Machine-learning estimates for real and hypothetical materials:

When monoclinic Zn₂AgAsPd (space group C2/c, monoclinic) is calculated with ML-r²SCAN, the mean interband ε2 from 800 to 2500 nm is 28.1.
When Ba2MnScTe5 (space group I4/mmm) is calculated with ML-r²SCAN+rVV10, the mean interband ε2 from 800 to 2500 nm is 3.5.
When cubic Ti₃FeGa₂C (space group Fd-3m, cubic) is calculated with ML-r²SCAN, the mean interband ε2 from 800 to 2500 nm is 38.6.
When TiFeGaSn (space group F-43m) is calculated with ML-r²SCAN, the mean interband ε2 from 800 to 2500 nm is 33.1.
We ran ML-r²SCAN on rhombohedral Sc₆NbN (space group R-3, rhombohedral) and found that its mean interband ε2 from 800 to 2500 nm is 33.1.
When monoclinic CeZr₂TiP₄ (space group P2/m, monoclinic) is calculated with ML-r²SCAN, the mean interband ε2 from 800 to 2500 nm is 23.4.
When orthorhombic Pd₃Sc₂Se₂ (space group Immm, orthorhombic) is calculated with ML-r²SCAN, the mean interband ε2 from 800 to 2500 nm is 14.3.
When orthorhombic CaLaGa₄Si₃Ni₇ (space group Amm2, orthorhombic) is calculated with ML-r²SCAN, the mean interband ε2 from 800 to 2500 nm is 34.7.
We ran ML-r²SCAN on hexagonal Zr₂Ni₃Al (space group P6₃/mmc, hexagonal) and found that its mean interband ε2 from 800 to 2500 nm is 50.6.
We ran ML-r²SCAN on TmZr2Sn (space group Cmcm) and found that its mean interband ε2 from 800 to 2500 nm is 32.4.
We ran ML-r²SCAN on hexagonal Tb₃Mn₃₀Bi₇Ir₇C₂₀ (space group P-62m, hexagonal) and found that its mean interband ε2 from 800 to 2500 nm is 36.3.
When Cu4PdS4 (space group I-42m) is calculated with ML-r²SCAN, the mean interband ε2 from 800 to 2500 nm is 27.3.
When hexagonal Y₃CuGa₃Ge₂ (space group P-62m, hexagonal) is calculated with ML-r²SCAN, the mean interband ε2 from 800 to 2500 nm is 29.7.
We ran ML-r²SCAN on rhombohedral Y₃Co₂Al₇ (space group R-3m, rhombohedral) and found that its mean interband ε2 from 800 to 2500 nm is 32.2.
When hexagonal SrCoGe (space group P-62m, hexagonal) is calculated with ML-r²SCAN, the mean interband ε2 from 800 to 2500 nm is 23.2.
When La5Zr3 (space group Cmmm) is calculated with ML-r²SCAN, the mean interband ε2 from 800 to 2500 nm is 59.9.
When tetragonal LiMgIr₄Ga₂ (space group P4/mmm, tetragonal) is calculated with ML-r²SCAN, the mean interband ε2 from 800 to 2500 nm is 11.7.
We ran ML-r²SCAN on Ti6InP2 (space group P-62m) and found that its mean interband ε2 from 800 to 2500 nm is 42.6.
When orthorhombic Y₄GaGeN (space group Cmcm, orthorhombic) is calculated with ML-r²SCAN, the mean interband ε2 from 800 to 2500 nm is 24.3.
We ran ML-r²SCAN on La7Be2Ag2 (space group P4/nmm) and found that its mean interband ε2 from 800 to 2500 nm is 48.1.
When cubic Al₃ZrIr₁₂ (space group Pn-3m, cubic) is calculated with ML-r²SCAN, the mean interband ε2 from 800 to 2500 nm is 47.7.
We ran ML-r²SCAN on orthorhombic Ta₂Ir₃B₅ (space group Imm2, orthorhombic) and found that its mean interband ε2 from 800 to 2500 nm is 32.5.
We ran ML-r²SCAN on orthorhombic La₄Pd₂Sn (space group Cmcm, orthorhombic) and found that its mean interband ε2 from 800 to 2500 nm is 35.5.
When Y2Rh7 (space group R-3m) is calculated with ML-r²SCAN, the mean interband ε2 from 800 to 2500 nm is 62.8.
We ran ML-r²SCAN+rVV10 on SrAu3Sb2 (space group C2/m) and found that its mean interband ε2 from 800 to 2500 nm is 27.3.
We ran ML-r²SCAN on NbPt4 (space group C2/m) and found that its mean interband ε2 from 800 to 2500 nm is 52.6.
When tetragonal La₄CrSi₆Pd₈W (space group P-4m2, tetragonal) is calculated with ML-r²SCAN, the mean interband ε2 from 800 to 2500 nm is 35.4.
We ran ML-r²SCAN on La6In3Ga4Fe9Ge8 (space group Pmmm) and found that its mean interband ε2 from 800 to 2500 nm is 33.1.
When Sc7Al (space group P-6m2) is calculated with ML-r²SCAN, the mean interband ε2 from 800 to 2500 nm is 34.9.
We ran ML-r²SCAN on tetragonal V₄Rh₅Pt₄ (space group I4/m, tetragonal) and found that its mean interband ε2 from 800 to 2500 nm is 79.1.
We ran ML-r²SCAN on tetragonal Ba₂Cu₄RhGa₃ (space group P-4m2, tetragonal) and found that its mean interband ε2 from 800 to 2500 nm is 35.5.
We ran ML-r²SCAN on orthorhombic Co₂Cu (space group Pnma, orthorhombic) and found that its mean interband ε2 from 800 to 2500 nm is 40.8.